Calculated results with some random noise added

approximate HSE06 hybrid DFT gives the Sn–vacancy complex (Sn_Hf–V_O) in monoclinic HfO2 a double acceptor level (2−/−) below E_c of 1.2 eV.
approximate HSE06 hybrid DFT predicts that C on O's site next to Ga on In's site in bixbyite In2O3 (Ia-3) has a transition level (3+/4+) below E_c of 0.76 eV.